| compound | space group | system | functional | remark | result |
|---|---|---|---|---|---|
| Sr3MnO4 | I4/mmm | (100) surface | ML-r²SCAN+U | - | surface energy 0.59 J/m² |
| amorphous Si78B14Zr8 oxynitride with 35% N | - | - | ML-r²SCAN+rVV10 | a learned potential made the glass | energy of formation -2.21 eV per atom |
| In3AgSb2Te2 | P-4m2 | Sb antisite on the Te site, at the allowed chemical potentials that minimize its formation energy | ML-r²SCAN+rVV10 with HSE06 band edges | further charges may be stable | defect formation energy with EF halfway between the VBM and CBM 0.47 eV |
| La4CSb2 | I4/mmm | La diffusing interstitially, path: the easiest | ML-r²SCAN on a learned potential's paths | - | Em 0.61 eV |